Estimated by a model fitted to DFT

crystal; functional; remark; work of interfacial separation [J/m2]
P213 PdGa(100) on Pna21 BiInO3(010); ML-predicted r2SCAN+rVV10; this method failed a lab check: work of separation; 1.22
cubic cadmium selenide (100)/orthorhombic silicon diselenide (010) stack; ML-predicted r2SCAN+rVV10; -; 0.34
Cmcm ZrGe2(010) on Fm-3m HoN(100); ML-predicted r2SCAN+rVV10; this method failed a lab check: work of separation; 1.81
tetragonal Zr3Te(101)/AuCu3-type TmIn3(111) stack; ML-predicted r2SCAN+rVV10; -; 2.11
AuCu3-type TmIn3(110)/monoclinic Pt3Si(10-1) stack; ML-predicted r2SCAN+rVV10; -; 3.15
C15 YPt2(110)/α-CdP2(110) stack; ML-predicted r2SCAN+rVV10; this method failed a lab check: work of separation; 1.8
bcc tantalum(110)/titanium disilicide (001) [Fddd] stack; ML-predicted r2SCAN+rVV10; -; 4.84
P4/mmm BaNb4O6(100) on P6/mmm ThIr5(10-10); ML-predicted r2SCAN+rVV10; -; 3.74